The (001) face of Ba$_{2}$V$_{3}$O$_{9}$ (P2$_{1}$) was studied in ML-r2SCAN+U+rVV10, where its E$_{vac}$ − E$_{VBM}$ equals 5.11 eV.